Learned estimates of DFT results (not simulated directly):

triclinic Bi8Sb7PO32 [P-1]
functional: ML-DFT (r2SCAN)
κ_L (avg., isotopically pure, 300 K, r2SCAN-BTE): 2.2 W/m·K

Ba2GeO4 [P21/m]
functional: ML-DFT (r2SCAN)
κ_L (avg., isotopically pure, 300 K, r2SCAN-BTE): 1.2 W/m·K

monoclinic Co3Cu2PdCl6F6 [P21], calculated at 300 K
functional: ML-r²SCAN+U
phonon thermal conductivity of the isotopically pure crystal: 1.8 W/m·K

orthorhombic Al4SnS7 [Pmn21]
functional: ML-DFT (r2SCAN)
κ_L (avg., isotopically pure, 300 K, r2SCAN-BTE): 3.1 W/m·K

trigonal KNaLiAs [P-3m1], temperature: 300
functional: ML-DFT (r2SCAN)
κ_L (avg., isotopically pure, 300 K, r2SCAN-BTE): 1.8 W/m·K

monoclinic Ca2AlSbO6 [P21/c], calculated at 300 K
functional: ML-DFT (r2SCAN)
phonon thermal conductivity of the isotopically pure crystal: 8 W/m·K

monoclinic Li3Ce2YSe6 [C2/m]
functional: ML-r²SCAN+rVV10
κ_L (avg., isotopically pure, 300 K, r2SCAN-BTE): 2.0 W/m·K

orthorhombic CaAgP [Pnma], calculated at 300 K
functional: ML-r²SCAN+rVV10
phonon thermal conductivity of the isotopically pure crystal: 1.8 W/m·K

orthorhombic K3Ta3O6(CuO3)2 [Imma]
functional: ML-DFT (r2SCAN)
κ_L (avg., isotopically pure, 300 K, r2SCAN-BTE): 2.6 W/m·K

monoclinic Ba6SnB2As8 [C2/m], calculated at 300 K
functional: ML-r²SCAN+rVV10
phonon thermal conductivity of the isotopically pure crystal: 0.9 W/m·K

orthorhombic Ta2WMo2O14 [Immm], calculated at 300 K
functional: ML-DFT (r2SCAN)
phonon thermal conductivity of the isotopically pure crystal: 4 W/m·K

monoclinic Zn2Ge2As3P [C2], calculated at 300 K
functional: ML-r²SCAN+rVV10
phonon thermal conductivity of the isotopically pure crystal: 21 W/m·K

rhombohedral Na2WO4 [R-3], calculated at 300 K
functional: ML-DFT (r2SCAN)
phonon thermal conductivity of the isotopically pure crystal: 1.6 W/m·K

BaCd2Te3 [Cc]
functional: ML-r²SCAN+rVV10
κ_L (avg., isotopically pure, 300 K, r2SCAN-BTE): 0.4 W/m·K

monoclinic Fr4CsRb3S4 [P2], calculated at 300 K
functional: ML-r²SCAN+rVV10
phonon thermal conductivity of the isotopically pure crystal: 0.4 W/m·K

monoclinic Na2Cu2MgZnTe4 [Pm], temperature: 300
functional: ML-DFT (r2SCAN)
κ_L (avg., isotopically pure, 300 K, r2SCAN-BTE): 0.8 W/m·K